Rough figures, taken from calculations and perturbed at random

According to approximate HSE06 hybrid DFT, C on O's site next to C on O's site in HfO2 (Pca21) (remark: a level of C_O–C_O may be missing) has a complex binding energy for C_O^{0} + C_O^{+} -> (C_O–C_O)^{+} (positive means attraction) of 5.3 eV.
According to approximate r2SCAN meta-GGA, C migration by the vacancy mechanism in Al2O3 (C2/m) (θ-phase, on O's site, paired with a vacancy of O, charge -2) (remark: At the highest saddle the closed shell isn't the lowest electronic state) has a migration barrier height along [0 1 0] of 3.82 eV.